Surrogate-model predictions

Crystal  Theory  Work of separation W_sep [J/m2]
hexagonal Ru₂B₃(10-10)/inverse perovskite Ti₃AlN(110)  surrogate r2SCAN+rVV10  5.6